# Learned estimates of DFT results for real and hypothetical materials

copper tantalum tungsten oxide Cu₃Ta₆WO₁₉ (space group P6₃/m) by ML-r2SCAN -> static dielectric constant 60.4
CaCrCu5P2O11 (space group P-1) by ML-r²SCAN+U and HSE06 -> static dielectric constant 10.6
CsSeO₃F (space group P2₁/c) by ML-r2SCAN -> static dielectric constant 5.22
potassium platinum carbide K₂PtC₂ (space group P-3m1) by ML-r2SCAN -> static dielectric constant 11.5
BeI2 (space group P213) by ML-PBE0 -> static dielectric constant 4.95
aluminum hafnium fluoride AlHfF₇ (space group P2₁) by ML-r²SCAN0 -> static dielectric constant 6.27
Li₄Mg₃Mn₆B₄O₂₀ (space group Ibam) by ML-r²SCAN+U, with HSE06's ε∞ -> static dielectric constant 9.8
rubidium aluminum fluoride RbAlF₄ (space group P4/mbm) by ML-r2SCAN -> static dielectric constant 5.95
Ga₂Fe₂BiSbO₉ (space group C2/c) by ML-r²SCAN+U and HSE06 -> static dielectric constant 22.0
manganese aluminum chromium selenide Mn₂AlCr₃Se₈ (space group R-3m) by ML-r²SCAN and HSE06 -> static dielectric constant 10.9
Ni3V2O8 (space group P-1) by ML-r²SCAN+U, with HSE06's ε∞ -> static dielectric constant 10.0
Ba₂MgB₂S₆ (space group R-3m) by ML-r²SCANh -> static dielectric constant 12.1
BaCr2Te4 (space group Pmmn) by ML-r²SCAN and r²SCAN+rVV10 -> static dielectric constant 14.6
FrCsLa5Y5S16 (space group C2/c) by ML-r2SCAN -> static dielectric constant 13.5
corundum-type Mg₄Nb₂O₉ by ML-HSE06 -> static dielectric constant 13.4
CsCaBe₂(BO₃)₂F (space group P-31c) by ML-r2SCAN -> static dielectric constant 7.1